Surrogate-model predictions

* sapphire (Al$_2$O$_3$), $\mathrm{Si_{O}}$–$\mathrm{As_{O}}$: estimated HSE06 hybrid DFT (remark: shallow levels aren't counted) (-1/-2) charge transition level above the VBM 5.6 eV
* monoclinic ZrO$_2$, $\mathrm{Ti_{Zr}}$–$\mathrm{Ga_{O}}$: ML-HSE06 hybrid DFT (remark: shallow levels aren't counted) (-1/-2) charge transition level above the VBM 4.1 eV